Estimates, from a fitted model

For each compound: ML-estimated cell parameter c [ångströms]; ML-estimated formation enthalpy [eV/atom]; ML-estimated polycrystalline bulk modulus [gigapascals]; ML-estimated volume per atom [Å³]
CdPd0.5Rh0.5 (space group P4/mmm) 4.709 -0.36 136 16.3
EuSi2Ni2 (space group I4/mmm) 10.02 -0.69 106 15.9
TbLi3Sb2 (space group P-3m1) 7.14 -0.90 45.0 21
La2RhSn3 (space group P6_3/mmc) 7.42 -0.88 74 26
Rb2NiF4 (space group I4/mmm) 14.58 -2.70 45.4 16.5
V0.23Ni0.77 (space group P6/mmm) 4.805 -0.16 205 11.2
CaMn0.127Fe1.461Ni0.302Au2 (space group I4/mmm) 8.68 -0.27 96 18.0
Re3O7Cl7 (space group P31c) 6.98 -1.17 12.2 22
RbBaCO3F (space group P-6m2) 4.747 -2.62 44.1 17.8
Ir5B2P (space group I4/mcm) 7.56 -0.29 302 12.0
Nb4Pd0.2SiSb0.05As1.95 (space group I4/mcm) 5.53 -0.67 174 16.7
Zr3B2 (space group P4/mbm) 3.888 -0.68 149 15.3
PrAl8Si0.88Au4.12 (space group P4/mmm) 17.32 -0.46 112 17.8
Bi1.75Sb0.25Te2Se (space group R-3m) 33.93 -0.20 41.0 32
Ga2SbS4 (space group P4/nnc) 8.70 -0.71 22.9 24
Ba2Eu3Be2Co2O12 (space group I4/mmm) 11.42 -2.77 127 12.4
Sc(MnAl)6 (space group P6/mmm) 5.78 -0.32 115 14.4